Estimated by a model fitted to DFT

| Formula | Method | Remark | Work of separation W_sep [J m-2] |
|---|---|---|---|
| LaGa2(10-11) deposited on SnTe(100) | ML-estimated r2SCAN+rVV10 | this method failed a lab check: work of separation | 1.13 |
| I4/mmm MoSi2(001) on Fm-3m NdS(100) | ML-estimated r2SCAN+rVV10 | - | 1.72 |
| B-terminated Ta2B(001) (CuAl2 type)/Tl(0001) interface | ML-estimated r2SCAN+rVV10 | this method has passed no lab check, and failed one on pairs that react | 1.62 |
| ZrSi2(010) deposited on NbGe2(10-11) | ML-estimated r2SCAN+rVV10 | - | 3.09 |
| Au(111) deposited on CrBr3(0001) | ML-estimated r2SCAN+rVV10 | this method failed a lab check: work of separation | 0.42 |
| Sc2C(01-11) deposited on WSi2(110) | ML-estimated r2SCAN+rVV10 | - | 3.02 |
| V3Sn(100) deposited on cubic C(110) | ML-estimated r2SCAN+rVV10 | this method failed a lab check: work of separation | 4.48 |
| C2/c PrNbO4(22-1) on Cmcm La3TaO7(110) | ML-estimated r2SCAN+rVV10 | - | 1.68 |
| P-6m2 MoP(0001) on P63/mmc CuS(0001) | ML-estimated r2SCAN+rVV10 | - | 4.31 |
| R-3m AgScO2(01-12) on Fm-3m SnF3(100) | ML-estimated r2SCAN+rVV10 | - | 0.93 |
| ScPO4(100) (zircon type)/La(001) interface | ML-estimated r2SCAN+rVV10 | this method failed a lab check: a work of adhesion's change between two substrates | 0.99 |
| LiGa(110) deposited on Nb2Se3(10-1) | ML-estimated r2SCAN+rVV10 | - | 0.77 |
| Pt(100) deposited on SiSe2(110) | ML-estimated r2SCAN+rVV10 | this method failed a lab check: work of separation | 1.17 |
| ScPtSb(110) deposited on MgGeP2(110) | ML-estimated r2SCAN+rVV10 | - | 1.53 |
| CoGe2(201) deposited on Ga2AsP(100) [zincblende (110)] | ML-estimated r2SCAN+rVV10 | this method failed a lab check: work of separation | 1.31 |
| CuGaSe2(110) deposited on AgCl(110) | ML-estimated r2SCAN+rVV10 | - | 0.83 |
| TaSi2(0001) deposited on CoGa(110) | ML-estimated r2SCAN+rVV10 | - | 3.76 |
| Mo3Si(110) deposited on Hf5Ge3(10-10) | ML-estimated r2SCAN+rVV10 | - | 4.72 |
| AlGaN2(100) [wurtzite (11-20)] deposited on BiTaO4(010) | ML-estimated r2SCAN+rVV10 | - | 1.79 |
| Ag(111) deposited on KBiS2(11-20) | ML-estimated r2SCAN+rVV10 | this method failed a lab check: work of separation | 0.72 |
| LuPd(100) deposited on hexagonal GaN(11-20) | ML-estimated r2SCAN+rVV10 | this method failed a lab check: work of separation | 2.84 |
| Fd-3m SrPd2(111) on P21/c Ag2SiS3(001) | ML-estimated r2SCAN+rVV10 | this method failed a lab check: work of separation | 1.69 |
| Rh(100) deposited on Si(100) | ML-estimated r2SCAN+rVV10 | this method failed a lab check: work of separation | 5.72 |
| Fd-3m Ge(111) on Pnnm InS(010) | ML-estimated r2SCAN+rVV10 | - | 1.36 |